Estimated by a model fitted to DFT

When the nearest-neighbour configuration of the Na-on-Zn substitution and the Be-on-Ga substitution in InGaZnO4 (space group P2/m) (an ordered alloy) is calculated with ML-HSE06, the binding energy (positive if they attract) (Be_Ga(0) + Na_Zn(0) → Be_Ga–Na_Zn(0)) is 0.82 eV.
When Fe_Ti + V_Ti complex with charge -4 in rutile TiO2 is calculated with ML-estimated r2SCAN, the migration barrier is 1.84 eV.
We ran ML-predicted HSE06 on the nearest-neighbour pair of substitutional Se on the O site and Nb at a site normally held by Hf in monoclinic HfO2 and found that its binding energy when E_F lies at the conduction band's bottom is 0.68 eV.
We ran ML-estimated HSE06 on a nearest-neighbor pair of a P_N substitution and substitutional Be on the Si sublattice in beta-Si3N4 (space group P63/m) and found that its binding energy for E_F pinned at the valence band's top is 5.83 eV.